Approximate values: calculated results with some random noise added.

For reference, the approximate hybrid DFT (HSE06) three-dimensional migration energy for C_{i} migration in boron nitride (F-43m, zinc-blende, q=+2) is 1.54 eV.
Q: What is the approximate r²SCAN+rVV10 with HSE06 band edges conduction band offset E_c(Mo0.75W0.25Se2) − E_c(PtSeS) for a bilayer with MoxW1−xSe2 (x = 0.75) on top of PtSeS? A: 0.47 eV.
Method: approximate hybrid DFT (HSE06); property: transition level ε(+1/-1) measured from the VBM; structure: a N–O defect pair (NAs–OAs) in gallium monoarsenide (remark: the host may rearrange around N_As–O_As(-1)); value: about 0.46 eV.
Next is the P-for-Ge substitution at plane 2, site 1 (2 Ge + 2 Si coordination) in a-Ti0.50(Si,Ge)0.50-on-Si0.5Ge0.5 contact sample 2, where approximate r²SCAN (VASP, relaxed, k points: 4) puts the impurity segregation energy from the bulk at -0.5 eV.
Our approximate hybrid DFT (HSE06) estimate of the E_b (neutral pair from neutral constituents, isolated defects minus complex) for a Si–Zn defect pair (SiIn–ZnIn) in bixbyite diindium trioxide is about 2.7 eV.
For the E_b ((Mg_{Hf}-N_{O})⁻³ formed from Mg_{Hf}⁻² + N_{O}⁻¹, isolated defects minus complex) for Mg on Hf's site next to N on O's site in HfZrO4 (Pc, an ordered alloy), the approximate DFT (r2SCAN) value is -0.36 eV.
Entry for a Σ = 7 (123) CSL boundary in cobalt (second structure) decorated with one P atom in cavity 1 and one B atom in each of cavities 2 and 3: approximate r²SCAN (Ansatz, relaxing) energy of segregation per defect = -1.42 eV.
Estimated E_b ((Pt_{Si}-Na_{i})⁺¹ formed from Pt_{Si}⁰ + Na_{i}⁺¹, isolated defects minus complex) for Pt on Si's site next to interstitial Na in diamond cubic Si (Fd-3m) (approximate DFT (r2SCAN)): about 0.5 eV.
When an O–O defect pair (ON–ON) in hexagonal boron nitride is treated with approximate hybrid DFT (HSE06), the E_b ((O_{N}-O_{N})⁰ formed from O_{N}⁰ + O_{N}⁰, isolated defects minus complex) is 1.82 eV.
The approximate HSE06+SOC data give the conduction band offset E_c(GaP) − E_c(AlAs0.0625P0.9375) for the junction between AlAs1−xPx (x = 0.9375) and GaP, pseudomorphic on GaP(001) as about 0.8 eV.
With exchange and correlation described by approximate r²SCAN with HSE06 band edges, the φ_Bp for the Ta2AlC/6H-SiC(0001) interface (remark: this method failed its lab check) is about 2.2 eV.
Estimated bulk-to-interface segregation energy ΔE_seg (Al0.25Ga0.75N bulk reference) for bismuth occupying the nitrogen site at the boundary between the Al0.25Ga0.75N layer and the underlying GaN(0001) (incorporated dose: 2.85x10^14 at/cm2) (approximate DFT (r2SCAN)): -0.4 eV.
If approximate DFT (r2SCAN) is used for La on Al's site next to Y on Al's site in α-Al2O3 (R-3c), the resulting transition level ε(+2/+1) measured from the VBM is -0.78 eV.
